Machine-learning estimates, not calculations

Within surrogate HSE06, Fe on Hf's site next to Sc on Hf's site in HfO2 in Pca21 is found to have a binding energy of the complex for Fe$_\text{Hf}^{+}$ + Sc$_\text{Hf}^{-}$ → (Fe$_\text{Hf}$-Sc$_\text{Hf}$)$^{0}$ (positive = bound) of 0.3 eV.